{"compound": "(010)-oriented NbInSn surface", "space_group": "Fddd", "method": "ML-DFT-r2SCAN", "work function [eV]": 4.11}
{"compound": "(110)-oriented YPd4Sn6 surface", "space_group": "I-42m", "method": "ML-BEEF-vdW, on RPBE's structures", "adsorption energy of H by BEEF-vdW [eV]": 0.00}
{"compound": "SrMgSb8P2Pd5", "space_group": "R-3m", "method": "ML-DFT-r2SCAN", "shear modulus [GPa]": 28.5}
{"compound": "Ti-Mo-Zr glass (39 at.% Mo and 21 at.% Zr, balance Ti)", "method": "ML-DFT-r2SCAN", "remark": "a learned potential made the glass; the modulus is about 15% above a fully relaxed glass's", "Young's modulus [GPa]": 92}
{"compound": "LaLuSb2O6", "space_group": "I-42m", "method": "ML-DFT-HSE06", "predicted band gap [eV]": 2.90}
{"compound": "Fm-3m SrS(100) on F-43m BeSe(110)", "method": "ML-r²SCAN+rVV10 with HSE06 band edges", "valence offset (film less substrate) [eV]": 0.25}
{"compound": "LaScO3/CaTi0.5Hf0.5O3 heterojunction grown on SrTiO3(001)", "method": "an ML model of a dielectric-dependent hybrid+SOC", "remark": "this method failed a lab check", "hole barrier from the first layer into the second [eV]": 0.31}
{"compound": "(010)-oriented SrCoOSe surface", "space_group": "Cmcm", "system": "from the bulk band edges", "method": "ML-DFT-HSE06", "ionization energy [eV]": 5.95}
{"compound": "cubic Dy2O3(110)/orthorhombic CaBr2(010) heterojunction", "method": "ML-r²SCAN+rVV10 with HSE06 band edges", "remark": "4f levels left out", "valence offset (film less substrate) [eV]": -0.12}
{"compound": "tetragonal SrS2(100) on a cubic Si(111) substrate", "method": "ML-r²SCAN+rVV10", "remark": "this method failed a lab check", "work of separation [J/m²]": 1.72}
{"compound": "trigonal SrZn2As2(0001) covered by hexagonal Ru(0001)", "method": "ML-r²SCAN+rVV10 with HSE06 band edges", "remark": "this method failed a lab check", "electron barrier [eV]": 0.32}
{"compound": "W3SiN5", "space_group": "P312", "method": "ML-DFT-r2SCAN", "predicted band gap [eV]": 0.00}
{"compound": "WSi3/a-HfO2 gate stack, with 7 interfacial O atoms per nm²", "method": "ML-DFT-r2SCAN", "remark": "a learned potential made the glass", "unrelaxed work of separation [J/m²]": 2.69}
{"compound": "NiRhBe2", "space_group": "Fm-3m", "method": "ML-DFT-PBEsol", "phonon-limited resistivity at 300 K [μΩ cm]": 3.59}
{"compound": "BaSi6N8", "space_group": "Imm2", "system": "C atom occupying a N lattice site (C_N), at the chemical potential limit most favorable to the defect", "method": "ML-r²SCAN with HSE06 band edges", "remark": "further charges may be stable", "formation energy with Fermi level in mid gap [eV]": 1.26}
{"compound": "Pd2Si deposited on ZnS(110)", "method": "ML-DFT-r2SCAN", "interface energy [J/m²]": 1.35}
{"compound": "C15H13ClSbO2PSe", "space_group": "P-1", "method": "ML-r²SCAN+rVV10", "predicted band gap [eV]": 3.08}
{"compound": "La6TiBeCdCu3O16", "space_group": "Cmmm", "method": "ML-DFT-r2SCAN", "mean electron effective mass [m_e]": 1.94}
{"compound": "Pt2SiP6", "space_group": "P21/c", "method": "ML-DFT-r2SCAN", "bulk modulus [GPa]": 158}
{"compound": "Cs2Tl3F5", "space_group": "C2/m", "method": "ML-r²SCAN+U", "remark": "without LO-TO splitting", "highest zone-center phonon frequency [cm-1]": 300}
{"compound": "Ga5In(BO3)6", "space_group": "P-3", "method": "ML-DFT-r2SCAN", "formation energy [eV/atom]": -2.34}
{"compound": "BaCoRhGe2", "space_group": "I-4m2", "method": "ML-DFT-r2SCAN", "formation energy [eV/atom]": -0.57}
{"compound": "K0.5Ag0.5Nb0.75Sb0.25O3/Pb0.5Ca0.5SnO3 heterojunction grown on Ba0.5Ca0.5HfO3(001)", "method": "an ML model of a dielectric-dependent hybrid+SOC", "remark": "this method failed a lab check", "hole barrier from the first layer into the second [eV]": -0.38}
{"compound": "FeSn2(BO3)2", "space_group": "C2/m", "method": "ML-DFT-HSE06", "electronic permittivity": 4.40}